Estimates from a network trained on simulations for possibly hypothetical materials:

Task: estimate the ML-r²SCAN shifted to the HSE06 gap result for SnHfSi<sub>4</sub>O<sub>12</sub> (space group C2/c).
Answer: optical birefringence at 589 nm 0.025

Task: estimate the ML-r2SCAN meta-GGA result for Th6In2Ir4Ru2Rh (space group Amm2).
Answer: elastic modulus 101 GPa